Crystal  Symmetry  System  Method  Remark  Result
CoCu12Ni3  P4/mmm  (103) surface  ML-r2SCAN  -  surface energy per unit area 1.83 J m⁻²
Cd3MnS4  P-43m  -  ML-r2SCAN  without LO-TO splitting  ω_max(Γ) 297 cm⁻¹
Ta(110) on B-ended AlB2(10−14) (aluminium diboride structure)  -  -  ML-r2SCAN+rVV10  this method failed a lab check  reversible work per unit area to separate the interface into two free surfaces 4.34 J m⁻²
cubic ScPt₃(111) contact on tetragonal barium peroxide (110)  -  -  ML-r2SCAN+rVV10 with HSE06 band edges  this method failed a lab check  Schottky barrier height for electrons 1.17 eV
zinc-blende AlSb  -  neutral antimony vacancy, Sb-rich regime  ML-r2SCAN+rVV10  -  energy of formation 4.23 eV
Ca₂PdP  P2₁/m  -  ML-PBEsol  -  bulk modulus B_0 59 GPa
amorphous Y45Hf40Si15 oxide  -  -  ML-r2SCAN  a learned potential made the glass  static dielectric constant 16.6
BaPd(SO₄)₂  C2/m  -  ML-r2SCAN  -  estimated band gap 1.74 eV
La₂Rh₃Ga  Fmmm  -  ML-r2SCAN  -  ω_p 2.75 eV
Y₂TiO₅  Pnma  sulfur at the oxygen position  ML-r2SCAN with HSE06 band edges  further charges may be stable  charge-state transition level (0/+1) referenced to the VBM 1.55 eV
crystalline Mo₃SbC₄ on top of amorphous hafnium oxide, with 4.5 interfacial O atoms per nm²  -  -  ML-r2SCAN  a learned potential made the glass  unrelaxed work of separation 2.65 J m⁻²
ZnCo3Ag2Ge2Pt  Cmm2  -  ML-r2SCAN  -  bulk modulus B_0 137 GPa
Y₄Si₃Se  I4/mmm  -  ML-r2SCAN  -  bulk modulus B_0 78 GPa
RaMnBr₄  I4₁/amd  -  ML-r2SCAN+U  -  hole effective mass m_h* 3.9 mₑ
LiZnPO4·Si2O  Pna21  (010) surface, from the bulk band edges  ML-HSE06  -  IP 6.52 eV
titanium dioxide (110) (brookite type) covered by platinum(001)  -  -  ML-r2SCAN+rVV10 with HSE06 band edges  -  Schottky barrier height for electrons 0.80 eV
(001)-oriented SbAsSe₄ surface  P2₁/c  -  ML-r2SCAN+rVV10  -  surface energy per unit area 0.17 J m⁻²
FeSi-type PdGa(100) contact on orthorhombic K₂PtS₂(011)  -  -  ML-r2SCAN+rVV10 with HSE06 band edges  this method failed a lab check  Schottky barrier height for electrons 1.03 eV
PdIn/aluminum antimonide (110)  -  -  ML-r2SCAN  -  interfacial energy 0.46 J m⁻²
Cs2RbB3H12  Pm  -  ML-HSE06  -  estimated band gap 7.13 eV
(110)-oriented TiNbAu₂ surface  Fm-3m  -  ML-r2SCAN  -  surface energy per unit area 1.53 J m⁻²
amorphous Si52Pb33Cu15 oxide  -  -  ML-r2SCAN with HSE06's shift  a learned potential made the glass; this method failed a lab check  estimated band gap energy by the Tauc method 3.87 eV
SrBi₆V₄O₂₀  P-1  -  ML-HSE06  -  estimated band gap 4.08 eV
YAgAu₂  Fm-3m  -  ML-r2SCAN  -  modulus of rigidity 21.2 GPa